A fitted model's guesses

At the ML-r2SCAN+rVV10 level, orthorhombic Cs2CoSe2 (Ibam) (at 300 kelvin) shows a monoisotopic lattice thermal conductivity of 0.9 W/m-K. According to ML-r2SCAN, Sr2La2Te3O14 (Pnma) has an average LTC at 300 K excluding isotope scattering, from r2SCAN Boltzmann transport calculations of 2.0 W/m-K. According to ML-r2SCAN, monoclinic Ca2LuNbO6 (P21/c) (at 300 kelvin) has a monoisotopic lattice thermal conductivity of 3 W/m-K. At the ML-r2SCAN+rVV10 level, monoclinic Ba2Te2Se6 (P21/c) (at 300 kelvin) shows a monoisotopic lattice thermal conductivity of 0.6 W/m-K. At the ML-r2SCAN+U level, triclinic CaTi2CdFe2O8 (P-1) (at 300 kelvin) shows a monoisotopic lattice thermal conductivity of 4 W/m-K. At the ML-r2SCAN level, triclinic NaPr(SeO4)2 (P-1) (at 300 kelvin) shows a monoisotopic lattice thermal conductivity of 1.2 W/m-K. According to ML-r2SCAN, tetragonal MgZnSi2P4 (I-4) (at 300 kelvin) has a monoisotopic lattice thermal conductivity of 21 W/m-K. According to ML-r2SCAN, C12H20N14Ni (I422) (at 300 K) has a monoisotopic lattice thermal conductivity of 1.6 W/m-K. According to ML-r2SCAN+U, orthorhombic SrV2O(PO4)2 (Pnma) (at 300 kelvin) has a monoisotopic lattice thermal conductivity of 1.7 W/m-K. According to ML-r2SCAN, cubic CsAg2NO4 (Fm-3m) (temperature: 300) has an average LTC at 300 K excluding isotope scattering, from r2SCAN Boltzmann transport calculations of 1.0 W/m-K. According to ML-r2SCAN+rVV10, orthorhombic Sr2MgSe3 (Cmc21) (at 300 kelvin) has a monoisotopic lattice thermal conductivity of 2.1 W/m-K. At the ML-r2SCAN+rVV10 level, tetragonal NaBiTeS (P4/nmm) (at 300 kelvin) shows a monoisotopic lattice thermal conductivity of 1.3 W/m-K. According to ML-r2SCAN+U, tetragonal Cu2SO4 (I41/amd) (at 300 kelvin) has a monoisotopic lattice thermal conductivity of 1.6 W/m-K. At the ML-r2SCAN+rVV10 level, tetragonal CdHgBr4 (I41cd) (temperature: 300) shows an average LTC at 300 K excluding isotope scattering, from r2SCAN Boltzmann transport calculations of 0.28 W/m-K. According to ML-r2SCAN+rVV10, tetragonal Rb2CaCl2F2 (I4/mmm) (at 300 kelvin) has a monoisotopic lattice thermal conductivity of 1.6 W/m-K. At the ML-r2SCAN level, tetragonal CaZr4SiAg2O11 (P4nc) (at 300 kelvin) shows a monoisotopic lattice thermal conductivity of 1.6 W/m-K. According to ML-r2SCAN, orthorhombic La3VO6 (Cmc21) (temperature: 300) has an average LTC at 300 K excluding isotope scattering, from r2SCAN Boltzmann transport calculations of 2.6 W/m-K. According to ML-r2SCAN, trigonal Sr2OF2 (P-3m1) (at 300 kelvin) has a monoisotopic lattice thermal conductivity of 6 W/m-K. According to ML-r2SCAN, tetragonal CdBe4Se5 (I-4m2) (at 300 kelvin) has a monoisotopic lattice thermal conductivity of 15 W/m-K. According to ML-r2SCAN+rVV10, In6SiTe3Se3S2 (R3m) has an average LTC at 300 K excluding isotope scattering, from r2SCAN Boltzmann transport calculations of 2.3 W/m-K. At the ML-r2SCAN+rVV10 level, monoclinic Cs2ThCl8 (C2/m) (at 300 kelvin) shows a monoisotopic lattice thermal conductivity of 0.5 W/m-K. According to ML-r2SCAN, orthorhombic BaSrSi4 (Pnma) (temperature: 300) has an average LTC at 300 K excluding isotope scattering, from r2SCAN Boltzmann transport calculations of 0.8 W/m-K. According to ML-r2SCAN+rVV10, orthorhombic Bi2CrSbS6 (Pmn21) (at 300 kelvin) has a monoisotopic lattice thermal conductivity of 1.5 W/m-K. According to ML-r2SCAN, orthorhombic Sr2YAlS5 (Cmc21) (at 300 kelvin) has a monoisotopic lattice thermal conductivity of 2.3 W/m-K. At the ML-r2SCAN level, triclinic Sr9Zn2NiGe6O24 (P-1) shows an average LTC at 300 K excluding isotope scattering, from r2SCAN Boltzmann transport calculations of 1.5 W/m-K. At the ML-r2SCAN+rVV10 level, monoclinic Zn2Ge3B3Te9Au (Cm) shows an average LTC at 300 K excluding isotope scattering, from r2SCAN Boltzmann transport calculations of 1.1 W/m-K. According to ML-r2SCAN, orthorhombic TlNb3O8 (Cmm2) (at 300 kelvin) has a monoisotopic lattice thermal conductivity of 1.3 W/m-K. At the ML-r2SCAN level, tetragonal BeZnGe2As4 (I-4) (at 300 kelvin) shows a monoisotopic lattice thermal conductivity of 29 W/m-K. At the ML-r2SCAN level, tetragonal KBa3Zn2H11 (I4/mmm) (at 300 kelvin) shows a monoisotopic lattice thermal conductivity of 4 W/m-K. At the ML-r2SCAN level, triclinic SrAg(SeO4)2 (P-1) (at 300 kelvin) shows a monoisotopic lattice thermal conductivity of 1.5 W/m-K. At the ML-r2SCAN level, orthorhombic Li10Be2Pb3O10 (Pccm) shows an average LTC at 300 K excluding isotope scattering, from r2SCAN Boltzmann transport calculations of 2.3 W/m-K. According to ML-r2SCAN+rVV10, orthorhombic Ba4Sr8SnGe3S16 (Ama2) has an average LTC at 300 K excluding isotope scattering, from r2SCAN Boltzmann transport calculations of 0.9 W/m-K.